Formula	Space group	Case	Functional	Fluorine adsorption energy calculated with the r²SCAN functional [eV]
GdMn2Si2	I4/mmm	(001) surface	ML-DFT (r2SCAN)	-2.66